Machine-learning estimates, not calculations

rutile stannic oxide, scandium dopant on a tin site adjacent to a vacant oxygen site; ML-predicted hybrid DFT (HSE06) (remark: shallow levels aren't counted); (+2/+1) charge transition level above the VBM: 0.17 eV
HfO2 [Pca21], interstitial Cr next to interstitial F; ML-estimated hybrid DFT (HSE06) (remark: shallow levels aren't counted); (+3/+2) charge transition level above the VBM: 1.26 eV
3C-silicon carbide, platinum dopant on a carbon site adjacent to a tin dopant on a silicon site; ML-estimated hybrid DFT (HSE06) (remark: shallow levels aren't counted); (0/-1) charge transition level above the VBM: 1.77 eV
sinoite (disilicon dinitride oxide), boron dopant on a silicon site adjacent to a tungsten dopant on a silicon site; surrogate hybrid DFT (HSE06) (remark: shallow levels aren't counted); (-1/-2) charge transition level above the VBM: 5.89 eV
α-quartz silicon dioxide, oxygen interstitial adjacent to a silicon interstitial; ML-estimated hybrid DFT (HSE06) (remark: shallow levels aren't counted); (-1/-2) charge transition level above the VBM: 7.08 eV
α-aluminum oxide [R-3c, No. 167], iron dopant on an aluminum site adjacent to a tungsten dopant on an aluminum site; estimated hybrid DFT (HSE06) (remark: shallow levels aren't counted); (+3/+2) charge transition level above the VBM: 2.16 eV
InGaZnO4 (IGZO) [P2/m, No. 10], beryllium dopant on an indium site adjacent to a zirconium dopant on a gallium site, atomically ordered alloy; ML-estimated hybrid DFT (HSE06) (remark: shallow levels aren't counted); (+1/0) charge transition level above the VBM: 0.49 eV